| compound | theory | remark | static relative permittivity |
|---|---|---|---|
| amorphous zirconium bismuth tin titanium oxynitride (Bi/(Zr+Bi+Sn+Ti) = 0.26, Sn/(Zr+Bi+Sn+Ti) = 0.2, Ti/(Zr+Bi+Sn+Ti) = 0.16, N/(N+O) = 0.07) | ML-DFT (r2SCAN) | a learned potential made the glass | 23.5 |
| amorphous Si$_{0.63}$Ti$_{0.22}$B$_{0.15}$O$_{1.93}$ | ML-DFT (r2SCAN) | a learned potential made the glass | 5.31 |
| amorphous aluminum zirconium oxynitride (Zr/(Al+Zr) = 0.33, N/(N+O) = 0.43) | ML-DFT (r2SCAN) | a learned potential made the glass | 15.4 |
| amorphous Si$_{0.67}$Zn$_{0.25}$Ba$_{0.08}$O$_{1.67}$ | ML-DFT (r2SCAN) | a learned potential made the glass | 6.34 |
| amorphous Si$_{0.53}$N$_{0.35}$O$_{0.12}$ (mass density 2.220 g cm⁻³) | ML-DFT (r2SCAN) | a learned potential made the glass | 8.8 |
| amorphous Sn46Zr45Fe9 oxide | ML-DFT (r2SCAN) | a learned potential made the glass | 17.7 |
| amorphous Mo57Ge29Te14 oxide | ML-DFT (r2SCAN) | a learned potential made the glass | 11.7 |
| amorphous Hf50Ta30Y20 oxide | ML-DFT (r2SCAN) | a learned potential made the glass | 19.3 |
| amorphous Ge48Se21Te31 | ML-DFT (r2SCAN) | a learned potential made the glass | 27.7 |
| amorphous Se$_{0.4}$Ge$_{0.33}$Sb$_{0.14}$Te$_{0.13}$ | ML-DFT (r2SCAN) | a learned potential made the glass | 23.8 |
| amorphous Si$_{0.47}$Hf$_{0.36}$Y$_{0.17}$O$_{1.92}$ | ML-DFT (r2SCAN) | a learned potential made the glass | 10.3 |
| amorphous Ge$_{0.49}$Bi$_{0.29}$Nb$_{0.22}$O$_{1.96}$ | ML-DFT (r2SCAN) | a learned potential made the glass | 14.8 |
| amorphous La$_{0.42}$Ge$_{0.39}$Se$_{0.19}$ | ML-DFT (r2SCAN) | a learned potential made the glass | 23.3 |
| amorphous Pb$_{0.56}$La$_{0.44}$O$_{1.22}$ | ML-DFT (r2SCAN) | a learned potential made the glass | 20.3 |
| amorphous Ti$_{0.46}$Bi$_{0.25}$B$_{0.18}$Nb$_{0.11}$O$_{1.84}$ | ML-DFT (r2SCAN) | a learned potential made the glass | 24.9 |
| amorphous Hf47Al29Si24 oxide | ML-DFT (r2SCAN) | a learned potential made the glass | 11.5 |